Calculated results with some random noise added

- germanium, empty Ge lattice site and one Al atom in place of a host Ge atom side by side: approximate HSE06 stabilization energy of the pair in Al_Ge(-1) + v_Ge(-2) → Al_Ge–v_Ge(-3) 0.72 eV
- diamond cubic Si (Fd-3m), nearest-neighbour configuration of an interstitial H atom and N at a site normally held by Si: approximate HSE06 neutral complex dissociation energy 2.18 eV
- bulk hexagonal BN, interstitial H beside a missing B atom: approximate HSE06 0/-1 level below the conduction band minimum 3.54 eV
- β-Ga2O3, Al on Ga's site next to C on O's site: approximate HSE06 (remark: Al_Ga–C_O(+4) has rearranged away from the named sites; Al_Ga–C_O(+2) has rearranged away from the named sites; the host may rearrange around Al_Ga–C_O(+2)) +4/+2 ionization level above the VBM 2.43 eV
- baddeleyite-type HfO2, Ba atom occupying a Hf site next to S at an O site: approximate HSE06 stabilization energy of the pair in Ba_Hf(-2) + S_O(0) → Ba_Hf–S_O(-2) 0.38 eV
- wurtzite AlN (P63mc), nearest-neighbour pair of the Al vacancy and the Ca-on-Al substitution: approximate HSE06 (remark: Ca_Al–v_Al(+1) can rearrange into a lower defect; the host may rearrange around Ca_Al–v_Al(+1); Ca_Al–v_Al can rearrange into a lower defect; v_Al can rearrange into a lower defect) binding energy of the pair in charge state +1 1.7 eV
- wurtzite ZnO (P63mc), F substituting for O and a vacancy on the O sublattice side by side: approximate HSE06 binding energy (positive if they attract) (F_O(+1) + v_O(+2) → F_O–v_O(+3)) -0.55 eV
- α-Al2O3, C_Al-Cl_O pair: approximate HSE06 (remark: C_Al–Cl_O can rearrange into a lower defect) location of ε(+2/+1) above the valence band edge 4.54 eV
- monoclinic ZrO2, Y in place of one Zr atom next to a H atom at an interstitial site: approximate HSE06 charge-conserving binding energy for Y_Zr(-1) + H_i(-1) → Y_Zr–H_i(-2) -0.05 eV
- SnO2 (P42/mnm), Ta interstitial in charge state +3, rutile: approximate r2SCAN (remark: At the lowest form or the saddle a carrier is only weakly bound, and spreads over much of the supercell) migration energy (within the (0 0 1) plane) 1.98 eV
- quartz-type GeO2, Si on the Ge site beside a Si_Ge substitution: approximate HSE06 pair binding energy for a Fermi level at the host's own trapped hole's level -0.63 eV
- InGaZnO4 (P2/m), first-neighbour pair formed by interstitial F and Si substituting for Ga, an ordered alloy: approximate HSE06 (remark: Si_Ga–F_i(0) can rearrange into a lower defect; Si_Ga–F_i can rearrange into a lower defect; F_i can rearrange into a lower defect) binding energy with pair and constituents neutral 2.45 eV
- wurtzite GaN, nearest-neighbour pair of S substituting for N and substitutional Fe on the Ga site: approximate HSE06 +1/0 ionization level above the VBM 1.8 eV
- beta-Si3N4, complex of germanium substituting for silicon and a V_N vacancy: approximate HSE06 association energy for Ge_Si(0) + v_N(+3) → Ge_Si–v_N(+3) 0.44 eV
- bixbyite Sc2O3, nearest-neighbour configuration of a single H interstitial and the F_O substitutional defect: approximate HSE06 0/-1 level, VBM-referenced 5.47 eV
- Hf0.5Zr0.5O2 in hafnia's polar orthorhombic form, with Hf and Zr in alternate (001) planes, La on Zr's site next to W on Hf's site: approximate HSE06 (remark: some electrons of La_Zr–W_Hf(-4) may be the host's own; some electrons of La_Zr–W_Hf(-5) may be the host's own; La_Zr–W_Hf(-5) may not be converged) E(-4/-5) − E_VBM 5.73 eV
- zinc-blende GaAs (F-43m), C_As-V_Ga pair: approximate HSE06 (remark: C_As–v_Ga can rearrange into a lower defect; v_Ga can rearrange into a lower defect) binding energy (positive if they attract) (C_As(-1) + v_Ga(-1) → C_As–v_Ga(-2)) -0.11 eV
- bixbyite In2O3 (Ia-3), Ge_In-Mo_In complex: approximate HSE06 binding energy (positive if they attract) (Ge_In(+1) + Mo_In(+2) → Ge_In–Mo_In(+3)) -0.15 eV
- hafnon, HfSiO4, La_Hf-Ti_Hf complex: approximate HSE06 binding energy (positive if they attract) (La_Hf(-1) + Ti_Hf(0) → La_Hf–Ti_Hf(-1)) 0.19 eV
- tetragonal SrTiO3 (I4/mcm), Mg on Ti's site next to Na on Sr's site: approximate HSE06 (remark: sensitive to the host's soft mode; the perfect host can distort, which the reference lacks; the host may rearrange around Mg_Ti–Na_Sr(0); the host may rearrange around Mg_Ti–Na_Sr(-1)) 0/-1 level, VBM-referenced 0.69 eV
- 4H-SiC, Be on Si's site next to Ti on Si's site: approximate HSE06 binding energy for Be_Si(0) + Ti_Si(0) → Be_Si–Ti_Si(0) -0.08 eV
- hexagonal La2O3, F on O's site next to Y on La's site: approximate HSE06 ε(+1/-1) above the valence band maximum 4.73 eV